| Compound | Space group | Theory | Remark | Result |
|---|---|---|---|---|
| In3CrF6 | I222 | ML-r²SCAN | - | CBM effective mass 0.75 m₀ |
| Fm-3m Au(111) on P21/c Bi2O3(10-1) | - | ML-r²SCAN+rVV10 with HSE06 band edges | this method failed a lab check | n-type Schottky barrier height 1.58 eV |
| Sn15InGe31Si16As | P1 | ML-r²SCAN | - | bulk modulus 67 GPa |
| NiWB2 | Cmcm | ML-r²SCAN | - | predicted band gap 0.00 eV |